Properties predicted by machine learning for materials that may not exist

Crystal & Method & Remark & E$_c$(Hg$_{0.4375}$Zn$_{0.125}$Mg$_{0.4375}$S$_{0.75}$Te$_{0.25}$) - E$_c$(InAs$_{0.1875}$P$_{0.75}$Sb$_{0.0625}$) [eV] \\
\hline
InAs$_{0.1875}$P$_{0.75}$Sb$_{0.0625}$/Hg$_{0.4375}$Zn$_{0.125}$Mg$_{0.4375}$S$_{0.75}$Te$_{0.25}$ heterostructure, (001) orientation, at the in-plane lattice constant of AlAs$_{0.25}$Sb$_{0.75}$ & ML-HSE06 + SOC & this method failed a lab check & 0.0 \\